Neural-network predictions for known or invented materials (not simulated directly)

| Compound | Symmetry | Method | Remark | Result |
|---|---|---|---|---|
| Si0.7Te0.3O2 glass | - | ML-r²SCAN+rVV10 | a learned potential made the glass | formation energy -2.4 eV/atom |
| amorphous SiO2/HfO2 with an oxide layer of Sn | - | ML-DFT (r2SCAN) | a learned potential made the glass; this method failed a lab check; the HfO2 is largely crystalline | threshold shift -0.02 V |
| amorphous Ge18Ag9Se42Te31 | - | ML-r²SCAN+rVV10 | a learned potential made the glass | Young's modulus 22 GPa |
| FeS bilayer | - | ML-r²SCAN+rVV10 | this method failed a lab check | work of separation 0.33 J/m² |
| CMg4Mo7S14·3NH3 | P3, #143 | ML-r²SCAN+rVV10 | - | shear modulus 23 GPa |
| junction between In0.875Al0.0625Ga0.0625As and In0.875Ga0.125As0.125P0.875 grown on InP(001) | - | ML-HSE06 with spin–orbit coupling | this method failed a lab check | electron barrier from the first layer into the second 0.3 eV |
| Ir(001) on Mo2C(101) (ζ-Fe2N structure) | - | ML-r²SCAN+rVV10 | this method failed a lab check | work of separation 5.0 J/m² |
| C8H5Cl2NO | P21/c, #14 | ML-DFT (r2SCAN) | - | mean linear thermal expansion at 300 K 22 ppm/K |
| junction between AgTaO3 and Pb0.5Sr0.5ZrO3 grown on BaZr0.75Sn0.25O3(001) | - | an ML model of a dielectric-dependent hybrid with spin–orbit coupling | this method failed a lab check | hole barrier from the first layer into the second -0.1 eV |
| CeAu2Ge2 | I4/mmm | ML-DFT (r2SCAN) | - | bulk modulus 99 GPa |
| ThAg7RuAu2 | P-62m, #189 | ML-DFT (r2SCAN) | - | predicted band gap 0.0 eV |
| Pnnm FeAs2(010) on P63/m PrBr3(11-20) | - | ML-r²SCAN+rVV10 | this method failed a lab check | work of separation 0.2 J/m² |
| BaCa2Mg2Mn4As6 | P-43m, #215 | ML-DFT (r2SCAN) | - | electron effective mass 0.9 m_e |
| P4mm PbTiO3(100)/P-4m2 Ga2AsP(001) [zincblende (100)] heterostructure, lattice match 4 | - | ML-r²SCAN+rVV10 with HSE06 band edges | - | valence offset (film less substrate) -1.4 eV |
| junction between GaSb and GaSb0.625P0.375 grown on Al0.125Ga0.875Sb(001) | - | ML-HSE06 with spin–orbit coupling | this method failed a lab check | hole barrier from the first layer into the second 0.1 eV |
| silicon magnesium oxynitride glass (Mg/(Si+Mg) = 0.26, N/(N+O) = 0.14) | - | ML-hybrid DFT (HSE06) | a learned potential made the glass | predicted gap with tail states 4.7 eV |